ML estimates for materials that may not exist (not calculations):

Calculations on a Vac_W× center in WO(PO₄) (#4) (in the tungsten-rich limit) with ML-r2SCAN meta-GGA yield a formation energy of 7.34 eV.
With ML-r2SCAN with HSE06 band edges, we obtain for an In_Cd center in ordered Cd₀.₈Zn₀.₂S (#160) (remark: further charges may be stable) a (+/0) CTL above the VBM of 2.15 eV.
Calculations on Ta₃SiC₂ (#194) with ML-r2SCAN meta-GGA yield a G of 114 GPa.
With ML-r2SCAN+rVV10, we obtain for KCrO (#15) a formation enthalpy of -1.32 eV/atom.
With ML-r2SCAN with HSE06 band edges, we obtain for PdGe on F-terminated diamond(110) (remark: this method failed a lab check) a Schottky barrier Φn of 0.96 eV.
With ML-r2SCAN+rVV10 with HSE06 band edges, we obtain for a film of cubic NbN (100) on BaPdS₂ (010) (remark: this method failed a lab check) a Schottky barrier Φn of 0.11 eV.
With ML-r2SCAN+rVV10, we obtain for the CeYTe₃(111) surface (#63) an ionization potential (IP) of 4.83 eV.
Calculations on BaMg₄In (#63) with ML-r2SCAN meta-GGA yield a compression modulus of 30.9 GPa.
With ML-r2SCAN meta-GGA, we obtain for Cs₅SnP₃ (#14) (remark: without LO-TO splitting) a highest optical phonon frequency at Γ of 321 cm^-1.
Calculations on HfInCu₃O₄ (#82) with ML-r2SCAN meta-GGA yield an isotope-pure κph at T = 300 K, averaged over directions (BTE, r2SCAN) of 1.40 W m⁻¹ K⁻¹.
With ML-r2SCAN meta-GGA, we obtain for Ti3Au on amorphous ZrO2 (remark: a learned potential made the glass) an unrelaxed work of separation of 3.84 J/m^2.
With ML-r2SCAN+U, we obtain for CrNi₂BF₁₀ (#186) a hole effective mass mp* of 30.1 m0.
Calculations on Zr₃W/amorphous ZrO₂ with ML-r2SCAN meta-GGA (remark: a learned potential made the glass) yield an unrelaxed work of separation of 3.99 J/m^2.
With ML-r2SCAN meta-GGA, we obtain for the La₂Cu₇(311) surface (#63) an electron work function of 3.20 eV.
Calculations on Sr₂Ca₄Mg₂MoO₁₁ (#15) with ML-HSE06 hybrid DFT yield a predicted VBM–CBM gap of 3.77 eV.
Calculations on La3ZrSb5 (P63/mcm) with ML-r2SCAN meta-GGA yield a formation enthalpy of -1.21 eV/atom.
Calculations on La₅Au₃ (#123) with ML-r2SCAN meta-GGA yield a plasma frequency ωp of 3.52 eV.
With ML-r2SCAN with HSE06's shift, we obtain for non-crystalline B₀.₄₇Al₀.₂₈Si₀.₂₅O₁.₆₃ (remark: a learned potential made the glass; this method failed a lab check) a predicted Tauc gap of 7.16 eV.
Calculations on SnScSe₂ (#11) with ML-r2SCAN+rVV10 yield a G of 19.9 GPa.
With ML-r2SCAN meta-GGA, we obtain for Ti6Co2SiSb8 (Pm) a G of 61 GPa.
With ML-HSE06 hybrid DFT, we obtain for Y6Si2SbSe3 (C2/m) a predicted VBM–CBM gap of 0.00 eV.
Calculations on GdFeNb₂ (#63) with ML-r2SCAN meta-GGA yield a formation enthalpy of 0.09 eV/atom.
With ML-r2SCAN+rVV10, we obtain for Na₂SnIBr₂Cl₅ (#1) a hole effective mass mp* of 4.7 m0.
With ML-HSE06 + spin-orbit coupling, we obtain for the Al₀.₅₆₂₅Ga₀.₄₃₇₅As₀.₃₁₂₅P₀.₆₈₇₅/In₀.₁₂₅Al₀.₁₂₅Ga₀.₇₅As₀.₈₁₂₅Sb₀.₁₈₇₅ interface on a (001) GaAs substrate (remark: this method failed a lab check) a conduction band offset (second layer relative to the first layer) of 0.02 eV.